According to ML-r2SCAN+U and HSE06, NiO24Ti11 in Pmmm has an electronic contribution to the dielectric constant of 6.68. According to ML-r2SCAN meta-GGA, IrO6Sn2 in P42/mnm has an electronic contribution to the dielectric constant of 6.18.